{"formula": "Ni(111) on Ti-ended Ti2AlN(0001) (211 MAX structure)", "xc": "ML-r²SCAN+rVV10", "remark": "this method failed a lab check", "interfacial work of separation [J/m^2]": 5.62}
{"formula": "Cu₃Au(111) on a magnesium oxide (110) (rock salt type) substrate", "xc": "ML-r²SCAN+rVV10", "remark": "this method failed a lab check", "interfacial work of separation [J/m^2]": 1.67}